ML-r2SCAN with spin–orbit coupling gives CsZnBr$_{3}$ in No. 102 a linear spin-splitting coefficient for holes of 0.0613 eV Å.
ML-r2SCAN with spin–orbit coupling predicts that ZnCd$_{2}$Si$_{3}$Ag$_{6}$Se$_{6}$S$_{6}$ in No. 11 has a linear spin-splitting coefficient for holes of 0.0130 eV Å.
ML-r2SCAN with spin–orbit coupling gives Ga$_{2}$S$_{5}$ in No. 15 a linear spin-splitting coefficient for holes of 0.0000 eV Å.
ML-r2SCAN with spin–orbit coupling gives Hg2CaO2(SO4) in P-1 a linear spin-splitting coefficient for holes of 0.0000 eV Å.